ML estimates for real and hypothetical materials:

ML-r2SCAN+U predicts that CrNi2CuO6 [P1, triclinic] has an elastic shear modulus of 77 GPa. ML-r2SCAN predicts that Pt2Rh3La [P6/mmm, hexagonal] has an elastic shear modulus of 81 GPa. ML-r2SCAN+rVV10 predicts that Sr4Si17SnC16 [P-1] has an elastic shear modulus of 115 GPa. ML-r2SCAN+U predicts that NiMg14PtO16 [P4/mmm, tetragonal] has an elastic shear modulus of 123 GPa. ML-r2SCAN predicts that HfY2N2 [Immm, orthorhombic] has an elastic shear modulus of 89 GPa. ML-r2SCAN predicts that Tm3Pd4Sn4 [I41/a] has an elastic shear modulus of 34.2 GPa. ML-r2SCAN predicts that Zr2Hf2C3O [R-3m, rhombohedral] has an elastic shear modulus of 162 GPa. ML-r2SCAN+U gives ReMoTlO7 [Cmc21, orthorhombic] an elastic shear modulus of 17.4 GPa. ML-r2SCAN predicts that Bi2Ni3Zn [P4/mmm] has an elastic shear modulus of 25.4 GPa. ML-r2SCAN gives Mn9YSi3Ge4 [P6mm, hexagonal] an elastic shear modulus of 88 GPa. ML-r2SCAN predicts that WCr2TiCaSrO12 [P3221, trigonal] has an elastic shear modulus of 38.1 GPa. ML-r2SCAN predicts that NiMn3Sb4 [P63/mmc, hexagonal] has an elastic shear modulus of 39.5 GPa. ML-r2SCAN gives Sc4NPO2 [P2/m] an elastic shear modulus of 108 GPa. ML-r2SCAN gives ScAgGeSe3 [R3m, rhombohedral] an elastic shear modulus of 18.5 GPa. ML-r2SCAN predicts that AlY [Cmcm, orthorhombic] has an elastic shear modulus of 42.5 GPa. ML-r2SCAN predicts that Ti3Fe6SnC4 [Cmcm] has an elastic shear modulus of 95 GPa.